A fitted model's guesses for known or invented materials

When Hf3In2Ga2NiPt4Rh3 (space group #1) is calculated with ML-r2SCAN meta-GGA, the predicted band gap is 0.00 eV.